ML-r2SCAN predicts that Ba$_{2}$SiGe$_{3}$O$_{10}$ in No. 60 has an energy offset of the second conduction band from the first of 0.67 eV.
ML-HSE06 + spin-orbit coupling gives In0.25Al0.5625Ga0.1875As/GaAs0.5625P0.4375 on In0.3125Al0.25Ga0.4375As(110) a predicted E$_{g}$(GaAs$_{0.5625}$P$_{0.4375}$) of 1.01 eV.
ML-HSE06 gives BaSbTe2 in P21/c a predicted E$_{g}$^SOC of 0.90 eV.
ML-r2SCAN+rVV10 shifted to the HSE06 gap gives C$_{6}$H$_{8}$Tl$_{2}$O$_{8}$ in No. 14 a direct contribution to the absorption coefficient at 589 nm of 0.0 per μm.